Estimates for ideal, clean interfaces

P63/mmc Ti3Al(10-10) on Aea2 Si2CN4(100) by surrogate r²SCAN+rVV10 (remark: this method failed a lab check: work of separation) -> work of separation per unit area 2.86 J m⁻²
Re (0001) on a Sc-terminated ScB2 (11−21) substrate by surrogate r²SCAN+rVV10 (remark: this method has passed no lab check, and failed one on pairs that react) -> interface separation energy 2.97 J m⁻²
FeAl6 (100) on top of CoSn2 (101) by surrogate r²SCAN+rVV10 -> work of separation per unit area 1.83 J m⁻²
NiSb2 (010) on top of Cr3C (011) by surrogate r²SCAN+rVV10 -> work of separation per unit area 3.07 J m⁻²
Ni(001) on Nb2O5(100) (B-type pentoxide structure) by surrogate r²SCAN+rVV10 (remark: this method failed a lab check: a work of adhesion's change between two substrates) -> interface separation energy 1.55 J m⁻²
Al (100) on top of NiSi3P4 (100) by surrogate r²SCAN+rVV10 (remark: this method failed a lab check: work of separation) -> work of separation per unit area 1.8 J m⁻²
Fd-3m ScNi2(110) on P42/mnm MoO2(100) by surrogate r²SCAN+rVV10 -> work of separation per unit area 2.76 J m⁻²
Si (110) on top of ThSe2 (100) by surrogate r²SCAN+rVV10 -> work of separation per unit area 1.06 J m⁻²
P4/nmm ZrS(001) on F-43m TiNiSn(100) by surrogate r²SCAN+rVV10 (remark: this method failed a lab check: work of separation) -> work of separation per unit area 1.58 J m⁻²
Sc2C (0001) on top of BP (111)A by surrogate r²SCAN+rVV10 (remark: this method failed a lab check: work of separation) -> work of separation per unit area 4.48 J m⁻²
Pt(111) on ZrO2(101) (tetragonal zirconia structure) by surrogate r²SCAN+rVV10 (remark: this method failed a lab check: a work of adhesion's change between two substrates) -> interface separation energy 1.29 J m⁻²
P4/nmm ZrSiSe(001) on Fm-3m CoSi2(110) by surrogate r²SCAN+rVV10 -> work of separation per unit area 0.98 J m⁻²
RbTbSe2 (10-11) on top of La2O2Te (102) by surrogate r²SCAN+rVV10 -> work of separation per unit area 0.69 J m⁻²
CuPd (110) on a N-terminated Ta2N (11−21) substrate by surrogate r²SCAN+rVV10 (remark: this method has passed no lab check, and failed one on pairs that react) -> interface separation energy 2.63 J m⁻²
Gd3GaO6 (110) on top of K3OI (110) by surrogate r²SCAN+rVV10 -> work of separation per unit area 1.13 J m⁻²
ZnF2 (101) on top of YCrO3 (001) by surrogate r²SCAN+rVV10 -> work of separation per unit area 1.47 J m⁻²